Within ML-r²SCAN and r²SCAN+rVV10, Al2H3F3 (R32) is found to have an εs of 5.85.

Within ML-r²SCAN+U and HSE06, TlNiF3 (P63/mmc) is found to have an εs of 15.0.